# Properties predicted by machine learning

With ML-r²SCAN+rVV10 with HSE06 band edges, we obtain for P-3m1 Pr2O3(0001) on F-43m SiGe(110) (remark: 4f levels left out) a valence offset (film less substrate) of -3.38 eV.

Calculations on the NbC(100)–1L PtTe2 interface with ML-r²SCAN+rVV10 yield a unrelaxed work of separation of 0.88 J/m².

With ML-r²SCAN+rVV10 with HSE06 band edges, we obtain for BaZrO3(100) with an Ag2BaSnSe4(010) overlayer a valence offset (film less substrate) of 2.50 eV.

With ML-r²SCAN+rVV10 with HSE06 band edges, we obtain for F on S's site in Ge4Se3S (space group P-1) (in the growth that favours it most) (remark: further charges may be stable) a formation energy with Fermi level in mid gap of 1.35 eV.

With ML-DD-RSH-CAM, we obtain for B on O's site in BaY2Ge2O8 (space group P21/c) (remark: further charges may be stable) a transition level above valence band (0/-1) of 5.50 eV.

With ML-r²SCAN+rVV10 with HSE06 band edges, we obtain for monoclinic Ga2O3(100) with a SiC2N4(100) overlayer a valence offset (film less substrate) of 1.30 eV.

Calculations on amorphous silicon calcium oxynitride (Ca/(Si+Ca) = 0.44, N/(N+O) = 0.35) with ML-DFT (r2SCAN) (remark: a learned potential made the glass) yield a static dielectric constant of 10.3.

With an ML model of a dielectric-dependent hybrid+SOC, we obtain for the junction between YxBi1−xScO3 (x = 0.5) and CaTiO3, coherently strained to (001)-oriented Sr0.5Pb0.5Zr0.75Sn0.25O3 (remark: this method failed a lab check) an electron barrier from the first layer into the second of -1.17 eV.